YLuTa₂O₈ (P1), (2̄ 2 1) face by ML-r²SCAN+rVV10 → surface energy per unit area 1.42 J/m²
InAs0.3125P0.6875/In0.3125Al0.6875As0.875P0.125 on In0.75Al0.25As(001) by ML-HSE06+SOC (remark: this method failed a lab check) → valence-band offset (InAs₀.₃₁₂₅P₀.₆₈₇₅ minus In₀.₃₁₂₅Al₀.₆₈₇₅As₀.₈₇₅P₀.₁₂₅) -0.04 eV